Estimated by a model fitted to DFT

monoclinic HfO2 in P21/c, Fe on Hf's site next to Sc on Hf's site | surrogate HSE06 | binding energy (positive if they attract) (Fe_Hf(0) + Sc_Hf(-1) → Fe_Hf–Sc_Hf(-1)) 0.14 eV
4H-silicon carbide, Sc substitutional on C neighboring a vanadium substitutional on Si | ML-HSE06 | binding energy (positive if they attract) (Sc_C(+1) + vanadium_Si(0) → Sc_C–vanadium_Si(+1)) 1.64 eV